Estimates for ideal, clean interfaces

formula & functional & remark & W_sep [J m⁻²] \\
\hline
Pm-3n V3Sn(110) on Cmc21 Sr2Nb2O7(010) & estimated r²SCAN+rVV10 & this method failed a lab check: work of separation & 2.43 \\
film of titanium disilicide (010) [Cmcm] on Ti5Te4 (110) [I4/m] & estimated r²SCAN+rVV10 & - & 1.76 \\
film of zirconium diboride (10-11) [P6/mmm] on CuAl (11-2) [C2/m] & estimated r²SCAN+rVV10 & - & 3.1 \\
film of CaMg2Bi2 (10-11) [P-3m1] on cadmium fluoride (110) [Fm-3m] & estimated r²SCAN+rVV10 & - & 1.27 \\
I4/mmm In(001) on Im-3m Na(100) & estimated r²SCAN+rVV10 & - & 0.94 \\
film of Ba3SnO (100) [Pm-3m] on Sr3BiN (100) [Pm-3m] & estimated r²SCAN+rVV10 & this method failed a lab check: work of separation & 1.06 \\
I41/amd Mo2N(001) on I4/mmm Ca4Sb2O(001) & estimated r²SCAN+rVV10 & this method failed a lab check: work of separation & 1.2 \\
Cmcm ScGe(010) on F-43m CdS(110) & estimated r²SCAN+rVV10 & this method failed a lab check: work of separation & 1.29 \\
film of rhenium (10-11) [P63/mmc] on copper germanium telluride (010) [Imm2] & estimated r²SCAN+rVV10 & - & 2.47 \\
film of TbHg (110) [Pm-3m] on thallium chloride (110) [Pm-3m] & estimated r²SCAN+rVV10 & this method failed a lab check: work of separation & 1.3 \\
film of diplatinum silicide (101) [I4/mmm] on Ru5Si3 (110) [Pbam] & estimated r²SCAN+rVV10 & - & 3.41 \\
Im-3m W(110) on P2/c InTaO4(010) & estimated r²SCAN+rVV10 & this method failed a lab check: work of separation & 2.15 \\
Fm-3m MgSe(100) on Fm-3m KH(110) & estimated r²SCAN+rVV10 & - & 0.59 \\
film of gallium phosphate (0001) [P3121] on tin selenide (100) [Pnma] & estimated r²SCAN+rVV10 & - & 0.99 \\
Fm-3m HfN(100) on Fm-3m NaI(100) & estimated r²SCAN+rVV10 & this method failed a lab check: work of separation & 0.58 \\
film of bismuth tantalate (010) [Pnna] on InGaO3 (0001) [P63/mmc] & estimated r²SCAN+rVV10 & - & 1.01 \\
film of tantalum trisulfide (10-2) [P21/m] on niobium arsenide (001) [I41md] & estimated r²SCAN+rVV10 & - & 2.53 \\
film of copper aluminum oxide (10-10) [P63/mmc] on AgLaOS (001) [P4/nmm] & estimated r²SCAN+rVV10 & - & 0.71 \\
R-3m Bi(0001) on Fd-3m ZnAl2O4(100) & estimated r²SCAN+rVV10 & this method failed a lab check: work of separation & 0.74 \\
film of xenon difluoride (101) [I4/mmm] on cuprous oxide (110) [Pn-3m] & estimated r²SCAN+rVV10 & - & 1.38 \\
Fm-3m Co2FeGa(100) on Fm-3m PbF2(110) & estimated r²SCAN+rVV10 & this method failed a lab check: work of separation & 0.96 \\
P42/n Nb3Si(110) on Fm-3m K2S(110) & estimated r²SCAN+rVV10 & this method failed a lab check: work of separation & 1.24 \\
film of copper zinc silicon sulfide (010) [Pmn21] on zinc thioaluminate (111) [Fd-3m] & estimated r²SCAN+rVV10 & - & 0.89 \\
Fm-3m Cs2ZrCl6(100) on Ia-3 In2O3(100) & estimated r²SCAN+rVV10 & - & 0.44 \\
P63/mmc TiSe(10-10) on Pmc21 AlInN2(110) [wurtzite (10-10)] & estimated r²SCAN+rVV10 & this method failed a lab check: work of separation & 1.57 \\
film of nickel oxide (100) [Fm-3m] on barium titanate (11-20) [R3m] & estimated r²SCAN+rVV10 & - & 1.04 \\
film of rubidium hexachloroplatinate (100) [Fm-3m] on lithium zinc nitride (100) [F-43m] & estimated r²SCAN+rVV10 & - & 0.84 \\
film of PrHg (110) [Pm-3m] on ruthenium (0001) [P63/mmc] & estimated r²SCAN+rVV10 & - & 3.3 \\
film of magnesium (10-11) [P63/mmc] on thorium mononitride (100) [Fm-3m] & estimated r²SCAN+rVV10 & - & 1.25 \\
film of vanadium nitride (100) [Fm-3m] on Ir3Si (001) [I4/mcm] & estimated r²SCAN+rVV10 & - & 2.78 \\
P63/mmc PtSn(10-10) on Pmmn TaNi3(010) & estimated r²SCAN+rVV10 & - & 3.23 \\
ruthenium (0001) deposited on C40-type tantalum disilicide (10−11) & estimated r²SCAN+rVV10 & this method has passed no lab check, and failed one on pairs that react & 4.55 \\